Machine-learning estimates (not calculations)

SrNb₂O₄ in Pmm2, orthorhombic, W substitutional on Sr | ML-HSE06 hybrid DFT (remark: further charges may be stable) | donor level (+/0) above Ev 0.6 eV
Ba₂Sr₄Al₂As₃O₅ in I4̄2d, tetragonal | ML-r2SCAN, quasi-harmonic to first order | mean linear thermal expansion coefficient at 300 K from r2SCAN 13 ×10⁻⁶ K⁻¹
CoIrAs₂ in P3̄, trigonal | ML-HSE06 hybrid DFT | predicted electronic band gap 0.0 eV
IrNb9Se20 in P-1 | ML-r2SCAN+rVV10 | predicted electronic band gap 0.0 eV
melt-quenched amorphous 39.7La₂O₃–41.3SiO₂–19Ta₂O₅ (mol%) | an ML model of a learned potential | ρ 5.8 g/cm³
interface between indium(101) and thorium dioxide (111) | ML-r2SCAN+rVV10 with HSE06 band edges | n-type SBH 2.2 eV
La₂Co₂SnPdSe₉ in C2/m, monoclinic | ML-DD-r2SCANH with spin-orbit coupling | predicted electronic band gap 0.9 eV
BiP in R3m, rhombohedral | ML-r2SCAN+rVV10 | predicted electronic band gap 0.0 eV
ordered Al₀.₅Ga₀.₅ZnSnSb₃ in F222, orthorhombic | ML-r2SCAN+rVV10 | predicted electronic band gap 0.3 eV
interface between gold(001) and Ca-terminated calcium stannate (010) | ML-r2SCAN+rVV10 with HSE06 band edges | n-type SBH 1.5 eV
CuGeNbSe₃ in C222₁, orthorhombic | ML-HSE06 hybrid DFT | formation energy -0.6 eV/atom
melt-quenched amorphous 76HfO₂–24WO₃ (mol%) | ML-r2SCAN meta-GGA (remark: a learned potential made the glass) | DC dielectric constant 16
Ca₂CoPt₃Ge₄ in P2/m, monoclinic | ML-r2SCAN meta-GGA | ħω_p 3.4 eV
NaCdTiNbO₆ in Pc, monoclinic | ML-HSE06 hybrid DFT | static dielectric constant ε0 104
Nb₃Se₂ in Pm, monoclinic | ML-HSE06 hybrid DFT | predicted electronic band gap 0.0 eV
ordered RhGa₀.₂Al₀.₈ in P4/mmm, tetragonal | ML-r2SCAN meta-GGA | predicted electronic band gap 0.0 eV
Y₂TeO₆ in P2₁2₁2₁, orthorhombic | ML-r2SCAN meta-GGA | modulus of rigidity (G) 63 GPa
Mo₃N₂ in R3̄c, rhombohedral | ML-r2SCAN meta-GGA | room-temperature resistivity 46 μΩ-cm
Si₂Se in Cmcm, orthorhombic | ML-r2SCAN+rVV10 (remark: without LO-TO splitting) | highest-frequency Γ mode without LO–TO splitting 528 cm^-1
niobium-germanium in contact with 6H-SiC(0001) | ML-r2SCAN with HSE06 band edges (remark: this method failed a lab check) | n-type SBH 0.7 eV
Ba2Au6ZnAl in R-3m | ML-r2SCAN meta-GGA | predicted electronic band gap 0.0 eV
Sn3GeTe4 in R3m | ML-r2SCAN+rVV10, quasi-harmonic to first order | mean linear thermal expansion coefficient at 300 K from r2SCAN 15 ×10⁻⁶ K⁻¹
GaGe₂SbTe₆ in R3, rhombohedral | ML-r2SCAN+rVV10 | formation energy -0.1 eV/atom
Cs₂TcI₆ in Fm3̄m, cubic | ML-r2SCAN+rVV10 | electron effective mass 1.4 m_0